Estimates, from a fitted model

Columns: ML-estimated energy gap [eV]; ML-estimated formation enthalpy [eV/atom]; ML-estimated mean atomic volume [Å³ per atom]; ML-estimated coefficient of linear thermal expansion [10⁻⁶/K]
La₀.₉₆Y₀.₀₄S₂ = 2.14 -2.11 23.0 14.4
HfMnCu₀.₁Ag₁.₉Se₄ = 1.47 -0.79 23.7 10.4
CuLa₃SiSe₇ (space group P6₃) = 2.13 -1.65 25.0 11.3
Cu₃Ti₂O₅F₄ = 2.77 -2.36 11.50 9.9
BaSeCl = 2.33 -2.23 30.4 21.4
Cs₃Sb₂Br₂.₂₃I₆.₇₇ = 2.08 -1.05 44.1 36.0
CsSe₄Sm₂Tl = 1.88 -1.74 31.4 16.5
KCaB₃H₁₂ = 7.15 -0.35 10.72 28.1
Ga₄SiC₄ = 2.01 0.07 12.40 8.3
FeAs0.9P0.1Se = 0.28 -0.36 15.87 10.4
Y₀.₈Ce₀.₂PO₄ = 5.10 -3.39 12.33 5.7
Fe(BrO3)2 = 2.59 -0.33 14.88 24.4
MgAg₂O₆P₂ = 3.87 -2.10 12.32 11.9
LiNb₀.₁₂Ta₀.₈₈O₃ (space group R3c) = 4.31 -2.92 10.57 12.6
GeSbSe = 1.23 -0.21 28.0 12.1
IrBa₃CaO₆ = 0.86 -2.56 16.03 12.5
Zn₀.₇₁Fe₀.₂₉Te (space group F4̄3m) = 1.49 -0.44 27.7 8.9
ErNb2BiO8 = 3.46 -2.78 13.02 8.1
NaInS₀.₈Se₁.₂ = 2.54 -1.01 22.9 19.1
MgY2S3.8O0.2 = 3.32 -2.24 23.5 8.0
Os₄Hg₁₁Ga₄Br₁₆ = 1.99 -0.56 28.4 26.1
Rb2TbTcO6 = 1.79 -2.33 15.55 15.4
In₀.₃₃Ga₀.₆₇CuSe₂ = 1.37 -0.55 22.6 9.3
Pb₀.₉₅Ca₀.₀₅HfO₃ (space group Pbam) = 3.56 -2.75 14.07 6.0
MnScCsAs₂O₉ = 2.39 -2.15 15.54 8.9
Si₀.₂₈In₀.₇₂Se₀.₉Te₀.₁ = 1.42 -0.49 27.7 16.4
K₂Sn₀.₉₅In₀.₀₂I₅.₉₈ = 1.43 -0.97 41.8 37.5
Ta₂Sn₃Se₉ = 0.80 -0.64 25.0 14.0
SrN₅ = 4.40 -0.08 15.10 23.6
AlSiTe₂.₇S₀.₃ = 1.68 -0.43 29.0 15.0
RbMnCl3 (space group P4/mbm) = 5.44 -1.93 26.4 26.3
CuCeBaO₃ (space group Pnma) = 2.45 -2.79 17.49 10.4